{"compound": "NaTaCl6", "space_group": "P21/c", "method": "ML-r2SCAN+rVV10", "effective hole mass [m_e]": 6.2}
{"compound": "Ac6In2Te3S9", "space_group": "P1", "method": "ML-r2SCAN, averaged at 300 K, over all directions", "average hole effective mass [m_e]": 1.25}
{"compound": "Pt2SnO6", "space_group": "Pnnm", "method": "ML-DFT (r2SCAN)", "effective hole mass [m_e]": 2.67}
{"compound": "RbZnH3", "space_group": "P2_1/c", "method": "ML-DFT (r2SCAN)", "effective hole mass [m_e]": 1.99}
{"compound": "Bi2NiO5", "space_group": "P2_1/c", "method": "ML-DFT (r2SCAN)", "effective hole mass [m_e]": 4.1}
{"compound": "Rb2LiGdCl6", "space_group": "Fm-3m", "method": "ML-r2SCAN+rVV10", "effective hole mass [m_e]": 1.94}
{"compound": "K2Mg3F8", "space_group": "P2", "method": "ML-r2SCAN+U", "effective hole mass [m_e]": 16.5}
{"compound": "KPbTiTaO6", "space_group": "P4/mmm", "system": "carriers: holes", "method": "ML-HSE06 with spin-orbit coupling where it matters, averaged at 300 K, over all directions", "average hole effective mass (HSE06) [m_e]": 0.91}
{"compound": "Y15ScZr8O40", "space_group": "P1", "method": "ML-r2SCAN, without spin-orbit coupling, averaged at 300 K, over all directions", "average hole effective mass [m_e]": 5.8}
{"compound": "Ba6Ca4As5F5", "space_group": "P1", "method": "ML-r2SCAN+rVV10", "effective hole mass [m_e]": 1.62}
{"compound": "RbK2TlBr4", "space_group": "P2/m", "method": "ML-r2SCAN+rVV10", "effective hole mass [m_e]": 3.06}
{"compound": "LiCr5Si8O24", "space_group": "C2", "method": "ML-r2SCAN+U", "effective hole mass [m_e]": 14.6}
{"compound": "Zn2Ga4Hg9I8Cl16", "space_group": "P2_1", "method": "ML-r2SCAN+rVV10", "effective hole mass [m_e]": 4.2}
{"compound": "HgTiO3 (mercury titanate)", "space_group": "R-3c", "method": "ML-DFT (r2SCAN)", "effective hole mass [m_e]": 1.60}
{"compound": "ordered Sc0.4Ga0.6N", "space_group": "P6_3mc", "method": "ML-DFT (r2SCAN)", "effective hole mass [m_e]": 1.43}
{"compound": "C4H2IF6N3O", "space_group": "P-1", "method": "ML-r2SCAN+rVV10", "effective hole mass [m_e]": 7.9}
{"compound": "C7H5TiNP", "space_group": "P2_1", "method": "ML-r2SCAN+rVV10", "effective hole mass [m_e]": 9.3}
{"compound": "KGeHF2", "space_group": "P2_1/m", "method": "ML-r2SCAN+rVV10", "effective hole mass [m_e]": 1.40}
{"compound": "HoAgTi2O6", "space_group": "Pm", "method": "ML-DFT (r2SCAN)", "effective hole mass [m_e]": 4.1}
{"compound": "B12H6O2Be2", "space_group": "P21/c", "method": "ML-r2SCAN+rVV10", "effective hole mass [m_e]": 4.0}
{"compound": "Cs3P2Br9", "space_group": "P-3m1", "method": "ML-r2SCAN+rVV10", "effective hole mass [m_e]": 0.96}
{"compound": "MgTi2VP3SO16", "space_group": "P-1", "method": "ML-r2SCAN+U", "effective hole mass [m_e]": 18.7}
{"compound": "Rb2LaAcSe4", "space_group": "P2/m", "method": "ML-r2SCAN+rVV10", "effective hole mass [m_e]": 1.21}
{"compound": "AlSb", "space_group": "P63mc", "method": "ML-r2SCAN+rVV10", "effective hole mass [m_e]": 0.46}